{"compound": "Sb–Te–S glass (21 at.% Sb, 57 at.% Te and 22 at.% S)", "method": "ML-r²SCAN with HSE06's shift", "remark": "a learned potential made the glass; this method failed a lab check", "predicted optical band gap (Tauc) [eV]": 0.65}
{"compound": "amorphous B46Si39La15 oxynitride with 24% N", "method": "ML-r²SCAN with HSE06's shift", "remark": "a learned potential made the glass; this method failed a lab check", "predicted optical band gap (Tauc) [eV]": 5.30}